Approximate values from a learned model:

Formula, Space group, Functional, Result
Cu (001) on a Mg2SiO4 (100) (olivine type) substrate, -, ML-r²SCAN+rVV10 with HSE06 band edges, electron Schottky barrier 3.30 eV
SrGe2Se5, Fd-3m, ML-r²SCAN+rVV10, estimated band gap 1.60 eV